Crystal; Symmetry; Method; Intrinsic resistivity at 300 K [μΩ-cm]
PtFeTa4; P4/mcc; ML-r2SCAN; 105
Zn3Pb; Fm-3m; ML-r2SCAN; 15.8